Learned estimates of DFT results for possibly hypothetical materials (not first-principles results):

ML-r2SCAN+rVV10 gives tetragonal NbRb2TeCl5 (space group I4mm, tetragonal) a m_h of 1.32 m0.
ML-r2SCAN+rVV10 gives monoclinic C17H13N3OS (space group P2_1/m, monoclinic) a m_h of 6.8 m0.
ML-DFT (r2SCAN) gives tetragonal Pu2NaLiO2Se2 (space group P-4m2, tetragonal) a m_h of 14.8 m0.
ML-r2SCAN+rVV10 gives orthorhombic CaRbI3 (space group Cmcm, orthorhombic) a m_h of 1.67 m0.
ML-r2SCAN+U gives orthorhombic ZrNi3O5 (space group Cmcm, orthorhombic) a m_h of 2.14 m0.
ML-DFT (r2SCAN) predicts that monoclinic W2GaLiO8 (space group P2/c, monoclinic) has a m_h of 3.7 m0.
ML-r2SCAN+rVV10 gives tetragonal C10H6Cl6CaN2 (space group P-4b2, tetragonal) a m_h of 7.8 m0.
ML-r2SCAN+rVV10 predicts that monoclinic GdI4 (space group Cm, monoclinic) has a m_h of 2.04 m0.
ML-r2SCAN+rVV10 gives Cs2BaTeSe (space group C2/m) a m_h of 3.5 m0.
ML-DFT (r2SCAN) predicts that triclinic Hg2CdO6Te (space group P-1, triclinic) has a m_h of 2.97 m0.
ML-r2SCAN+rVV10 predicts that Ba2P7I (space group P21/m) has a m_h of 1.22 m0.
ML-r2SCAN+rVV10 gives orthorhombic V2ClBr5 (space group Amm2, orthorhombic) a m_h of 6.5 m0.
ML-r2SCAN+rVV10 predicts that hexagonal ReMnRbKO8 (space group P6_3/mcm, hexagonal) has a m_h of 6.2 m0.
ML-r2SCAN+U predicts that orthorhombic Ni3MgF8 (space group P2_12_12, orthorhombic) has a m_h of 14.3 m0.
ML-r2SCAN+rVV10 gives orthorhombic TlScHf2YKSe8 (space group Pca2_1, orthorhombic) a m_h of 0.68 m0.
ML-r2SCAN+U predicts that orthorhombic Co2Mn3LuP6O24 (space group Pbam, orthorhombic) has a m_h of 6.4 m0.
ML-DFT (r2SCAN) gives tetragonal TaLaNaKO5 (space group P4/nmm, tetragonal) a m_h of 2.34 m0.
ML-r2SCAN+rVV10 gives monoclinic C14H14N8NiO2 (space group P2_1/c, monoclinic) a m_h of 5.6 m0.
ML-r2SCAN+U+rVV10 predicts that CsKCoBr4 (space group P21/m) has a m_h of 4.4 m0.
ML-r2SCAN, without spin-orbit coupling, averaged at 300 K, over all directions predicts that monoclinic CoSi3P3 (space group Cm, monoclinic) has a direction-averaged hole mass of 0.76 m0.
ML-r2SCAN+rVV10 gives hexagonal ReWSe3S (space group P-6m2, hexagonal) a m_h of 0.90 m0.
ML-DFT (r2SCAN) predicts that tetragonal ZnCdSe2 (space group I-42d, tetragonal) has a m_h of 0.69 m0.
ML-r2SCAN+rVV10 predicts that trigonal NpU2Cs3S9 (space group P-3m1, trigonal) has a m_h of 1.28 m0.
ML-DFT (r2SCAN) gives triclinic V3MnSr6P3O22 (space group P1, triclinic) a m_h of 21.4 m0.
ML-DFT (r2SCAN) gives triclinic AgTi4Na3As4O20 (space group P-1, triclinic) a m_h of 17.3 m0.
ML-r2SCAN+rVV10 gives monoclinic Pa2Pu3Cs6Se6S16 (space group C2, monoclinic) a m_h of 6.2 m0.
ML-r2SCAN+U gives monoclinic NaGeS2O8 (space group C2/m, monoclinic) a m_h of 4.8 m0.
ML-DFT (r2SCAN) predicts that Cs2Sr2GeP2O9 (space group Immm) has a m_h of 2.49 m0.
ML-r2SCAN+rVV10, without spin-orbit coupling, averaged at 300 K, over all directions predicts that MgCdS2 (space group P-4m2) has a direction-averaged hole mass of 1.16 m0.
ML-DFT (r2SCAN) predicts that monoclinic RbHB2P2O9 (space group P2_1/c, monoclinic) has a m_h of 16.3 m0.
ML-r2SCAN+rVV10 predicts that trigonal HgMg3K6Cl14 (space group P-3m1, trigonal) has a m_h of 3.5 m0.
ML-DFT (r2SCAN) predicts that monoclinic CrAgTeS4 (space group Cm, monoclinic) has a m_h of 0.88 m0.